A fitted model's guesses for known or invented materials

compound & theory & remark & barrier height for holes going from BaSn0.25Ti0.75O3 to Ba0.5Pb0.5TiO3 [eV] \\
\hline
interface of BaTi0.75Sn0.25O3 with Pb0.5Ba0.5TiO3 on a (001) SrSnO3 substrate & an ML model of a dielectric-dependent hybrid with spin–orbit coupling & this method failed a lab check & -0.83 \\